Estimates from a network trained on simulations for possibly hypothetical materials (not first-principles results).

At the ML-r2SCAN+rVV10 level, rhombohedral Fe₂O₃(0001)/pyrochlore Ca₂Nb₂O₇(110) (remark: this method failed a lab check) shows an ideal work of separation of 1.54 J/m².

At the ML-r2SCAN+rVV10 level, Cmcm ScGe2(010) on P-6m2 WC(10-10) (remark: this method failed a lab check) shows an ideal work of separation of 3.45 J/m².

At the ML-r2SCAN+rVV10 level, cubic FeCo(110)/orthorhombic SrRuO₃(010) (remark: this method failed a lab check) shows an ideal work of separation of 3.29 J/m².

According to ML-r2SCAN+rVV10, hexagonal NbN(10-10)/trigonal SiO₂(01-11), coincidence cell 2 (remark: this method failed a lab check) has an ideal work of separation of 1.29 J/m².